Machine-learning estimates for known or invented materials:

When CuS on GaN(0001) is calculated with ML-r2SCAN with HSE06 band edges (remark: this method failed a lab check), the Schottky barrier Φ_n is 0.62 eV.
We ran an ML model of the study of adsorption in HSE06+D4 (starting from r2SCAN's structures) on the (1 1 0) Re2Zr4N surface in Fd-3m and found that its HSE06+D4 adsorption energy of nitrogen is -2.76 eV.
When a Ge channel with an AlO0.33N0.78 dielectric is calculated with ML-r2SCAN with hybrid band edges (remark: a learned potential made the glass; this method failed a lab check), the conduction-band offset ΔE_c (Al1O0.33N0.78 minus Ge) is 1.81 eV.
We ran ML-r2SCAN+U on Zn3SeO6 in P21 and found that its formation energy per atom is -1.32 eV atom⁻¹.
We ran ML-r2SCAN on the (0 0 1) Bi2La4O surface in I4/mmm and found that its γ_surf is 0.49 J/m².
When Sn0.63Zr0.16Hf0.15Te0.06O2 glass is calculated with ML-r2SCAN+rVV10 (remark: a learned potential made the glass), the Young's modulus E is 125 GPa.
We ran ML-r2SCAN on RhLu3O6 in R-3 (remark: without LO-TO splitting) and found that its highest optical phonon frequency at Γ is 637 1/cm.
We ran ML-r2SCAN on the Ni_B + B_Ni antisite pair in NiTaB2 in I4_1/amd (charge: 0) and found that its site-exchange energy for two neighboring atoms is 2.41 eV.
We ran ML-DD-RSH-CAM with spin-orbit coupling on Be7NiAl8Si8N24 in P1 and found that its estimated band-gap energy is 3.99 eV.
When amorphous Si50La50 oxide is calculated with ML-HSE06 (remark: a learned potential made the glass), the estimated band gap including tail states is 5.71 eV.
We ran ML-r2SCAN on Ge0.71Ta0.27Al0.02OxNy glass (N/(N+O) = 0.31) (remark: a learned potential made the glass) and found that its ΔE_form is -1.80 eV atom⁻¹.
We ran ML-r2SCAN+rVV10 on amorphous Zn66La18Ga16 oxide (remark: a learned potential made the glass) and found that its Young's modulus E is 86 GPa.
We ran ML-HSE06 on Ga10Se51Si20Te19 glass (remark: a learned potential made the glass) and found that its estimated electronic gap not counting tail states is 2.10 eV.
We ran ML-HSE06 on Cl vacancy in K3OCl in Pm-3m (remark: further charges may be stable) and found that its trap level E_t − E_v (+/0) is 1.19 eV.
When Ir8GaMg5Hf2Sr2 in C2/m is calculated with ML-r2SCAN, the formation energy per atom is -0.58 eV atom⁻¹.
When a Zn0.0625Cd0.9375Se/GaAs0.625Sb0.375 heterostructure, (110) orientation, at the in-plane lattice constant of InP is calculated with ML-HSE06 with spin–orbit coupling (remark: this method failed a lab check), the ΔE_c (GaAs0.625Sb0.375 relative to Zn0.0625Cd0.9375Se) is 0.31 eV.